Compound; Theory; Remark; Electron barrier [eV]
NbIr contact to ZnO(10-10); ML-r2SCAN with HSE06 band edges; this method failed a lab check; -0.15
Al contact to ZnO(10-10); ML-r2SCAN with HSE06 band edges; this method failed a lab check; -0.45
ZrSi contact to AlN(000-1); ML-r2SCAN with HSE06 band edges; this method failed a lab check; 2.18
Hf2Ni contact to BAs(001); ML-r2SCAN with HSE06 band edges; this method failed a lab check; 1.05
Zr3Ga2 contact to Si(001), with interfacial P; ML-r2SCAN with HSE06 band edges; this method failed a lab check; 0.24
Ca5Si3 contact to InGaP2(001); ML-r2SCAN with HSE06 band edges; this method failed a lab check; 0.69
HfNi2Si2 contact to Si(001), with interfacial W; ML-r2SCAN with HSE06 band edges; this method failed a lab check; 0.51
Ag3In on AlGaN2(000-1); ML-r2SCAN with HSE06 band edges; this method failed a lab check; 3.03